Machine-learning estimates

Formula; Method; Remark; Predicted optical band gap (Tauc) [eV]
a-Si46As7Se39Te8; ML-r2SCAN with HSE06's shift; "a learned potential made the glass; this method failed a lab check"; 1.8
amorphous 87ZrO2–13WO3 (mol%); ML-r2SCAN with HSE06's shift; "a learned potential made the glass; this method failed a lab check"; 4.3
amorphous Hf70Sc18Al12 oxynitride with 26% N; ML-r2SCAN with HSE06's shift; "a learned potential made the glass; this method failed a lab check"; 3.8
a-Sb22Te39Se24S15; ML-r2SCAN with HSE06's shift; "a learned potential made the glass; this method failed a lab check"; 0.8
a-WO2.257N0.495; ML-r2SCAN with HSE06's shift; "a learned potential made the glass; this method failed a lab check"; 3.4
a-Si0.64Sr0.28Ga0.08O1.1N0.387; ML-r2SCAN with HSE06's shift; "a learned potential made the glass; this method failed a lab check"; 5.0
a-As47Sb13Te40; ML-r2SCAN with HSE06's shift; "a learned potential made the glass; this method failed a lab check"; 0.6
amorphous 53.9TiO2–12.4Ta2O5–23.6TeO2–10.1ZrO2 (mol%); ML-r2SCAN with HSE06's shift; "a learned potential made the glass; this method failed a lab check"; 3.9
amorphous 52.7Ta2O5–47.3TeO2 (mol%); ML-r2SCAN with HSE06's shift; "a learned potential made the glass; this method failed a lab check"; 4.2
amorphous 76.1HfO2–8.7Al2O3–15.2TiO2 (mol%); ML-r2SCAN with HSE06's shift; "a learned potential made the glass; this method failed a lab check"; 4.3
a-Sb61Ge17Se22; ML-r2SCAN with HSE06's shift; "a learned potential made the glass; this method failed a lab check"; 0.3
a-Si0.7Ta0.3O1.564N0.391; ML-r2SCAN with HSE06's shift; "a learned potential made the glass; this method failed a lab check"; 4.1
amorphous Si59Bi26Zr15 oxide; ML-r2SCAN with HSE06's shift; "a learned potential made the glass; this method failed a lab check"; 4.6
amorphous Ge45As18Se33Te4; ML-r2SCAN with HSE06's shift; "a learned potential made the glass; this method failed a lab check"; 0.7
amorphous Si97Lu3 oxide; ML-r2SCAN with HSE06's shift; "a learned potential made the glass; this method failed a lab check"; 7.6
amorphous 55.6SiO2–33.3GeO2–11.1Al2O3 (mol%); ML-r2SCAN with HSE06's shift; "a learned potential made the glass; this method failed a lab check"; 5.4
amorphous Si50Al38B12 oxynitride with 75% N; ML-r2SCAN with HSE06's shift; "a learned potential made the glass; this method failed a lab check"; 4.6
amorphous 21Al2O3–36.9SiO2–35.7GeO2–6.4B2O3 (mol%); ML-r2SCAN with HSE06's shift; "a learned potential made the glass; this method failed a lab check"; 5.2
amorphous Si54B46 oxynitride with 22% N; ML-r2SCAN with HSE06's shift; "a learned potential made the glass; this method failed a lab check"; 5.7
a-Hf0.74Zr0.15K0.11O1.404N0.288; ML-r2SCAN with HSE06's shift; "a learned potential made the glass; this method failed a lab check"; 4.0
amorphous Ga5Sn8Te58S29; ML-r2SCAN with HSE06's shift; "a learned potential made the glass; this method failed a lab check"; 0.5
a-Ga37Ge22Te41; ML-r2SCAN with HSE06's shift; "a learned potential made the glass; this method failed a lab check"; 0.8
amorphous 65TiO2–26HfO2–9ZrO2 (mol%); ML-r2SCAN with HSE06's shift; "a learned potential made the glass; this method failed a lab check"; 4.1
a-Sb56As14Te11S19; ML-r2SCAN with HSE06's shift; "a learned potential made the glass; this method failed a lab check"; 0.4
amorphous Si27Sn5Te45Se23; ML-r2SCAN with HSE06's shift; "a learned potential made the glass; this method failed a lab check"; 1.2
amorphous Al55Hf42Nb3 oxide; ML-r2SCAN with HSE06's shift; "a learned potential made the glass; this method failed a lab check"; 4.8
a-Ti37S63; ML-r2SCAN with HSE06's shift; "a learned potential made the glass; this method failed a lab check"; 2.2
a-Zn23S32Se45; ML-r2SCAN with HSE06's shift; "a learned potential made the glass; this method failed a lab check"; 1.6
amorphous 69.2HfO2–18.4ZrO2–8.1Al2O3–4.3TiO2 (mol%); ML-r2SCAN with HSE06's shift; "a learned potential made the glass; this method failed a lab check"; 4.7
amorphous 75.9SiO2–17.1HfO2–7Al2O3 (mol%); ML-r2SCAN with HSE06's shift; "a learned potential made the glass; this method failed a lab check"; 6.4
amorphous Lu39As25Se23Te13; ML-r2SCAN with HSE06's shift; "a learned potential made the glass; this method failed a lab check"; 1.9
amorphous Sn47Si44Se9; ML-r2SCAN with HSE06's shift; "a learned potential made the glass; this method failed a lab check"; 0.5